# Properties predicted by machine learning for real and hypothetical materials

Nb14Cu2C7 in Pmm2 / ML-r2SCAN / DOS(EF) 0.506 per eV per atom
Cu3Rh3S8 in R-3m / ML-r2SCAN / DOS(EF) 0.71 per eV per atom